an ML model of the study of adsorption in HSE06+D4 (starting from r²SCAN's structures) gives the (11-20) CaIr₃Ti₂ surface (space group P-3m1, No. 164) a hydrogen adsorption energy E_ads at the HSE06-D4 level of -1.20 eV.
ML-RPBE predicts that the (0001) PPt₆SiSr₂ surface (space group R-3m, No. 166) has an E_ad of O using RPBE of 0.42 eV.
an ML model of the study of adsorption in HSE06 (starting from r²SCAN+rVV10's structures) predicts that the (111) Be₂Ru₂Zn surface (space group P4/mbm, No. 127) has an energy of adsorption of CO from the Heyd–Scuseria–Ernzerhof (HSE06) functional of -2.54 eV.
ML-RPBE gives the (100) AlGa₃In surface (space group C2/m, No. 12) an E_ad of Cl using RPBE of -0.50 eV.
ML-r2SCAN predicts that the (001) Cr₂Fe₂Ir₉Mn₄Ti surface (space group Pmmn, No. 59) has an E_ad of H using r²SCAN of -0.76 eV.
an ML model of the study of adsorption in HSE06 (starting from r²SCAN's structures) gives the (11-21) CrRhSb surface (space group P-62m, No. 189) a hybrid-DFT (HSE06) adsorption energy for *H of -0.63 eV.
ML-r2SCAN predicts that the (10-17) surface of CsRuO3(ClO3) (space group R-3m) has an E_ad of Cl using r²SCAN of 0.53 eV.
ML-r2SCAN predicts that the (132) surface of Al4SnSb (space group Cmcm) has an energy of adsorption of OH (r²SCAN meta-GGA) of -1.36 eV.